Estimates for ideal, clean interfaces

Within ML-r2SCAN+rVV10, MgPd(111) grown on InSb(111)A (remark: this method failed a lab check: work of separation) is found to have a work of separation per unit area of 1.96 J/m^2.